# ML estimates for known or invented materials

We ran ML-r2SCAN meta-GGA on amorphous Hf<sub>0.71</sub>Mg<sub>0.17</sub>Si<sub>0.12</sub>O<sub>x</sub> (remark: a learned potential made the glass) and found that its static dielectric constant is 15.8.
When amorphous boron silicon zirconium oxynitride (B<sub>0.45</sub>Si<sub>0.32</sub>Zr<sub>0.23</sub>O<sub>0.944</sub>N<sub>0.554</sub>) is calculated with ML-r2SCAN meta-GGA (remark: a learned potential made the glass), the static dielectric constant is 8.6.
We ran ML-r2SCAN meta-GGA on amorphous Nb<sub>0.7</sub>Zr<sub>0.3</sub>O<sub>x</sub> (remark: a learned potential made the glass) and found that its static dielectric constant is 23.1.
We ran ML-r2SCAN meta-GGA on amorphous La63Hf21Fe16 oxide (remark: a learned potential made the glass) and found that its static dielectric constant is 23.3.
We ran ML-r2SCAN meta-GGA on amorphous Bi41S33Ti26 oxide (remark: a learned potential made the glass) and found that its static dielectric constant is 20.2.
When amorphous silicon calcium oxynitride (Si<sub>0.91</sub>Ca<sub>0.09</sub>O<sub>0.244</sub>N<sub>1.111</sub>) is calculated with ML-r2SCAN meta-GGA (remark: a learned potential made the glass), the static dielectric constant is 8.7.
When amorphous B<sub>0.66</sub>Ti<sub>0.13</sub>Al<sub>0.12</sub>Zr<sub>0.09</sub>O<sub>x</sub> is calculated with ML-r2SCAN meta-GGA (remark: a learned potential made the glass), the static dielectric constant is 6.64.
When amorphous Si74Ir26 oxide is calculated with ML-r2SCAN meta-GGA (remark: a learned potential made the glass), the static dielectric constant is 5.21.
When amorphous Zn45Mg41Ta8W6 oxide is calculated with ML-r2SCAN meta-GGA (remark: a learned potential made the glass), the static dielectric constant is 13.4.
We ran ML-r2SCAN meta-GGA on amorphous Si71B22Zn7 oxide (remark: a learned potential made the glass) and found that its static dielectric constant is 4.05.
We ran ML-r2SCAN meta-GGA on amorphous Si<sub>0.64</sub>Ge<sub>0.21</sub>Ba<sub>0.15</sub>O<sub>x</sub> (remark: a learned potential made the glass) and found that its static dielectric constant is 6.19.
When amorphous Ba<sub>0.4</sub>Hf<sub>0.36</sub>W<sub>0.24</sub>O<sub>x</sub> is calculated with ML-r2SCAN meta-GGA (remark: a learned potential made the glass), the static dielectric constant is 13.0.